# Surrogate-model predictions (not calculations)

We ran ML-r²SCAN on BeTe(110) with a TaPt2 overlayer and found that its interfacial energy γ is 1.24 J/m^2.